formula  symmetry  case  functional  remark  result
Y5Ru4Zr  P4/mmm, tetragonal  -  ML-r2SCAN  -  reflectance at the dip 40 %
InNbO4 (010) grown on MoSe2 (0001), fit 2  -  -  ML-r2SCAN+rVV10 with HSE06 band edges  -  conduction band offset ΔE_c (positive if lower in MoSe2) 1.2 eV
glassy (Y2O3)0.351(SrO)0.649  -  -  ML-r2SCAN with HSE06's shift  a learned potential made the glass; this method failed a lab check  refractive index at 633 nm 1.91
AsNH3F6  C2/c, monoclinic  -  ML-r2SCAN+rVV10  -  electron DOS effective mass 1.2 mₑ
NaBaOsTcO6  F-43m, cubic  -  ML-HSE06  -  magnetic polarization J 0.00 T
H10C2N2  Pc, monoclinic  -  ML-r2SCAN+rVV10  -  energy spacing of the two uppermost valence bands 0.05 eV
Ta5Sb4 on SiGe(110)  -  -  ML-r2SCAN with HSE06 band edges  this method failed a lab check  hole barrier height 0.4 eV
K3RbGaTe4Rh3O24  P42nm  at 300 K  ML-r2SCAN+U  -  percentage of lattice thermal conductivity from wave-like tunnelling 22